monoclinic Ba4Nb25O40 (barium niobium oxide) (P2/m)
functional: ML-r²SCAN, quasi-harmonic to first order
r2SCAN-calculated average linear thermal expansivity at T = 300 K: 6.7 ppm/K

AlAs0.8125Sb0.1875/AlAs0.3125Sb0.6875, pseudomorphic on InP(001)
functional: ML-HSE06 + spin-orbit coupling
remark: this method failed a lab check
valence band step from AlAs0.3125Sb0.6875 to AlAs0.8125Sb0.1875: -0.42 eV

cubic Xe (111)/orthorhombic Bi2TeO6 (010) interface
functional: ML-r²SCAN+rVV10 with HSE06 band edges
valence band step from Bi2TeO6 to Xe: -0.44 eV

1L-ZrNCl on an Ir (111) electrode
functional: ML-r²SCAN+rVV10 with HSE06 band edges
remark: this method failed a lab check
Schottky barrier to the conduction band: 0.53 eV

hexagonal LiMnVO4 (lithium manganese vanadium oxide) (P6322), (0001) slab, from the bulk band edges
functional: ML-r²SCAN+U
IP: 4.94 eV

Pd3Mn/amorphous HfO2 stack
functional: ML-r2SCAN
remark: a learned potential made the glass
work of separation W_sep without relaxation: 1.34 J/m^2

tetragonal Ca-Y compound Ca8Y (I4/mmm), (1 0 3) slab
functional: ML-r2SCAN
workfunction: 2.89 eV

In (101)/CuAl2-structured Ta2B (101)
functional: ML-r²SCAN+rVV10
remark: this method failed a lab check
reversible work per unit area to separate the interface into two free surfaces: 2.88 J/m^2

amorphous aluminum tantalum scandium oxynitride (Ta/(Al+Ta+Sc) = 0.25, Sc/(Al+Ta+Sc) = 0.22, N/(N+O) = 0.5)
functional: ML-r²SCAN+rVV10
remark: a learned potential made the glass
formation energy: -2.34 eV per atom

cubic SrS (100)/monoclinic GdNbO4 (110) interface, fit 2
functional: ML-r²SCAN+rVV10 with HSE06 band edges
remark: 4f levels left out
valence band step from GdNbO4 to SrS: 1.71 eV

a-Hf0.7Ti0.22Ca0.08O1.92
functional: ML-r2SCAN
remark: a learned potential made the glass
DC dielectric constant: 20.3

a-Ge0.19As0.16Sb0.23Se0.42
functional: ML-r²SCAN+rVV10
remark: a learned potential made the glass
Young modulus: 24.0 GPa